Estimated by a model fitted to DFT

estimated r2SCAN+rVV10 gives Cmcm Hf3AlN(001) on Pm-3m ZrRh3(110) an interface separation energy of 4.8 J/m².
estimated r2SCAN+rVV10 gives the Ni3Sn4(20-1)/Mo2C(101) interface an interface separation energy of 3.2 J/m².
estimated r2SCAN+rVV10 predicts that Ta2O5(100) (B-type pentoxide structure) with a Pb(001) overlayer (remark: this method failed a lab check: a work of adhesion's change between two substrates) has a work of interfacial separation per unit area of 0.4 J/m².
estimated r2SCAN+rVV10 predicts that the MnGa(001)/Ag3Sn(001) interface has an interface separation energy of 2.4 J/m².